Values estimated by a neural network for materials that may not exist:

ML-r²SCAN+rVV10 gives Ir(001) on VC(001) (rock salt structure) (remark: this method failed a lab check) a work of separation of 3.91 J/m^2.
ML-r²SCAN+rVV10 predicts that bilayer Sr3AsSe4Br (remark: this method failed a lab check) has a work of separation of 0.286 J/m^2.
ML-r²SCAN with HSE06 band edges predicts that the YAs/GaN(000-1) interface (remark: this method failed a lab check) has a barrier height Φ_Bn of 0.73 eV.
ML-DFT-r2SCAN predicts that LiAu2Si(201) (No. 62) has a specific surface energy of 0.73 J/m^2.
ML-r²SCAN+U gives Ta4FeNiIr2O16 (Pm) an incompressibility of 219 GPa.
ML-r²SCAN+U predicts that Lu2Cu6Tm3GaO12 (No. 15) has a ΔE_f of -2.53 eV/atom.
ML-r²SCAN+rVV10 predicts that monolayer HfS2 on Au(100) has a rigid work of separation of 0.63 J/m^2.
ML-RPBE gives the (021) surface of Cu2PtO3 (Cc) a DFT-RPBE adsorption energy E_ads of C of 2.75 eV.
ML-r²SCAN+rVV10 gives glassy Al25.4Si10.6B1.9O62.1 (remark: a learned potential made the glass) an E-modulus of 116 GPa.
ML-DFT-r2SCAN predicts that EuNiSi2(10-1) (No. 11) has a specific surface energy of 1.37 J/m^2.
ML-RPBE gives La4Al9Cr3Fe3Ru3(201) (No. 127) a DFT-RPBE adsorption energy E_ads of O of -1.98 eV.
ML-r²SCAN+rVV10 gives the stannite Ag2ZnSnS4(110)/cubic TiN(100) interface (remark: this method failed a lab check) a work of separation of 1.06 J/m^2.